Estimates for ideal, clean interfaces

Within estimated r2SCAN+rVV10, TaNi<sub>2</sub> (001) [I4/mmm] on a Sr<sub>3</sub>SnO (100) [Pm-3m] substrate is found to have a work per unit area to separate the interface into two free surfaces of 2.33 J m⁻². AgLaOS (001) [P4/nmm] on a CoAsS (010) [Pca2<sub>1</sub>] substrate was studied in estimated r2SCAN+rVV10, where its work per unit area to separate the interface into two free surfaces equals 1.15 J m⁻². Fm-3m HoS(100) on R-3m CuRhO2(01-12) was studied in estimated r2SCAN+rVV10 (remark: this method failed a lab check: work of separation), where its work per unit area to separate the interface into two free surfaces equals 2.41 J m⁻². Nb<sub>3</sub>Te<sub>4</sub> (10-10) [P6<sub>3</sub>/m] on a Nb<sub>5</sub>Te<sub>4</sub> (110) [I4/m] substrate was studied in estimated r2SCAN+rVV10, where its work per unit area to separate the interface into two free surfaces equals 0.81 J m⁻². Pd<sub>16</sub>S<sub>7</sub> (110) [I-43m] on a KBiS<sub>2</sub> (10-14) [R-3m] substrate was studied in estimated r2SCAN+rVV10 (remark: this method failed a lab check: work of separation), where its work per unit area to separate the interface into two free surfaces equals 1.28 J m⁻². Bi<sub>3</sub>Se<sub>4</sub> (0001) [R-3m] on a MoO<sub>2</sub> (010) [P2<sub>1</sub>/c] substrate was studied in estimated r2SCAN+rVV10, where its work per unit area to separate the interface into two free surfaces equals 0.32 J m⁻². Ba<sub>2</sub>ZnAs<sub>2</sub> (010) [Ibam] on a CrSi<sub>2</sub> (10-10) [P6<sub>2</sub>22] substrate was studied in estimated r2SCAN+rVV10, where its work per unit area to separate the interface into two free surfaces equals 1.3 J m⁻². Cu<sub>2</sub>CdGeTe<sub>4</sub> (001) [I-42m] on a Ca<sub>4</sub>Al<sub>6</sub>O<sub>13</sub> (100) [I-43m] substrate was studied in estimated r2SCAN+rVV10, where its work per unit area to separate the interface into two free surfaces equals 0.5 J m⁻².